ML-r2SCAN with hybrid band edges predicts that a-Ta₀.₆Dy₀.₄O₂.₁ on top of Si (remark: a learned potential made the glass; this method failed a lab check; 4f levels left out) has a conduction band offset Ec(Ta₀.₆Dy₀.₄O₂.₁) − Ec(Si) of 1.0 eV.
ML-r2SCAN with hybrid band edges predicts that a-Ta₀.₅Tm₀.₅O₁.₇₁N₀.₁₉ on top of ML MoTe₂ (remark: a learned potential made the glass; this method failed a lab check; 4f levels left out) has a conduction band offset Ec(Ta₀.₅Tm₀.₅O₁.₇₁N₀.₁₉) − Ec(MoTe₂) of 1.5 eV.
ML-r2SCAN with hybrid band edges gives a-Hf₀.₆Al₀.₄O₁.₈ on top of ML WSe₂ (remark: a learned potential made the glass; this method failed a lab check) a conduction band offset Ec(Hf₀.₆Al₀.₄O₁.₈) − Ec(WSe₂) of 1.6 eV.
ML-r2SCAN with hybrid band edges gives amorphous Al0.9Ca0.1O2.45 on GaN (remark: a learned potential made the glass; this method failed a lab check) a conduction band offset Ec(Al₀.₉Ca₀.₁O₂.₄₅) − Ec(GaN) of 3.0 eV.